Estimates from a network trained on simulations for known or invented materials:

Calculations on HfAgBiS4 (F-43m) with ML-r2SCAN yield a predicted band gap of 1.53 eV.
Calculations on a-Ge₃₈Te₃₈Se₂₄ with ML-r2SCAN+rVV10 (remark: a learned potential made the glass) yield a density of 5.04 g/cm³.